Machine-learning estimates for known or invented materials (not simulated directly)

Sr2CaMg9Ir24 (space group P-3m1) was studied in ML-r2SCAN meta-GGA, where its universal anisotropy index (5G_V/G$_R$ + K$_V$/K$_R$ − 6) equals 0.77.
Ag$_4$Ge$_4$Y$_3$ (space group Immm) was studied in ML-r2SCAN meta-GGA, where its absorptive part ε$_2$ of the complex permittivity for 633 nm light equals 17.9.